Neither calculated nor measured, every value below is a machine-learned model's estimate of what the named method would find. Some random noise has been added.

For substitutional Cl on the O site next to substitutional S on the O site in alpha-Al₂O₃ (R3̄c, no. 167), we find the ML-HSE06 binding energy of the complex (isolated defects minus complex) for neutral pair from neutral constituents to be 0.21 eV.
Modelling the Va_Ca–N_i center in fluorite calcium fluoride with ML-HSE06, one finds that the E_bind for neutral defects (positive = bound) is 4.75 eV.
Q: What is the ML-r2SCAN relaxed work of adhesion for an overlayer of Sn (100) on LiNbO₃ (112̄0) (lithium niobate structure) with B at an areal density of 8.2 nm^-2 at the buried interface (remark: not checked against measurements)? A: 0.4 J/m2.
The value we adopt for the ML-r2SCAN+rVV10 relaxed work of separation (impurity left on the energetically preferred surface) of the La (111)/PdSi (011) (MnP structure) boundary decorated with P at 8.5 atoms per nm² (remark: this method has passed no lab check, and failed one on pairs that react) is about 1.9 J/m2.
ML-r2SCAN segregation energy per dopant atom for one N atom in an interstitial position at the boundary between Si (001) and a film of ScNiGa₂ (remark: an idealized interface): -2.53 eV.
The binding energy of the complex for neutral defects (positive means attraction) for Sc on In's site next to interstitial Ti in CuAu-I ordered InGaAs2 (P-4m2, an ordered alloy), according to ML-HSE06, is 0.4 eV.
As for the (C_Sb + S_i) complex in zinc-blende GaSb (F-43m), the complex binding energy for neutral defects (energy cost of separating the pair) with ML-HSE06 comes out at 1.1 eV.
